Machine-learning estimates for real and hypothetical materials

Calculations on MgAu2O4 [I4_1/a, no. 88] with ML-r2SCAN0 yield a static dielectric constant of 12.0.

With ML-r2SCAN on a learned potential's paths, we obtain for oxygen diffusion via vacancies in AlNbO4 (aluminum niobate) [C2/m, no. 12] (ion charge: -2, path: the easiest) an activation energy for migration of 0.85 eV.

Calculations on Bi11Sb(001) [Cm, no. 8] with ML-r2SCAN+rVV10 yield a WF of 4.11 eV.

Calculations on a Ni3B/Ge(110) stack with ML-DFT-r2SCAN yield an interfacial energy of 0.72 J/m^2.

Calculations on Hf10Sc4Au2N3(01-13) [P3m1, no. 156] with ML-DFT-r2SCAN yield a surface energy of 1.86 J/m^2.

With ML-DFT-r2SCAN, we obtain for Hf3Al3Ir2Pt2Rh4 [P21/m] a formation energy from the elements of -1.08 eV per atom.

With ML-r2SCAN+rVV10, we obtain for Al3Ga3Sb2Te6 [I2_12_12_1, no. 24] a modulus of rigidity (G) of 22.8 GPa.

With ML-DFT-r2SCAN, we obtain for La4Yb4MgB3N8 [P-3m1, no. 164] a formation energy from the elements of -1.34 eV per atom.